Estimates, from a fitted model

# ML-estimated bulk modulus [GPa]
GdCdO3, 132
cobalt monochloride, 30.2
Ga3B4Ir9, 273
BaAsF7, 39.8
Rh2CrSb, 182
Cs2F5Mn, 19.9
N7Pd4SrYb, 143
Ba3Fe2O9Ru, 124